Surrogate-model predictions

| formula | space group | system | functional | remark | result |
|---|---|---|---|---|---|
| monoclinic HfO2 | P21/c | Mn on Hf's site next to S on O's site | ML-predicted DFT-HSE06 | - | E_bind for Fermi level at the host's own trapped hole's level (positive = bound) 0.08 eV |
| 3C-SiC | F-43m, cubic | (V_C–Ge_C) defect complex | ML-estimated DFT-HSE06 | shallow levels aren't counted | transition level ε(+2/0) measured from the VBM 1.62 eV |